Predictions of a model fitted to DFT for possibly hypothetical materials (not simulated directly)

Within ML-r2SCAN+rVV10, Pmmn CuTe(001)/P-3m1 Ge2Sb2Te5(0001) (remark: this method failed a lab check) is found to have a work of separation of 0.3 J/m².
Within ML-r2SCAN+rVV10, the (010) face of C19H11NO2RuS [P-1] is found to have an ionization potential of 4.9 eV.
Within ML-r2SCAN+rVV10 with HSE06 band edges, Fm-3m CoSi2(110) on R-3m CdCN2(01-12) (remark: this method failed a lab check) is found to have an electron barrier of 1.9 eV.
Ag5 Cr2 Mo2 [P63/mmc] was studied in ML-r2SCAN+rVV10, where its estimated band gap equals 0.0 eV.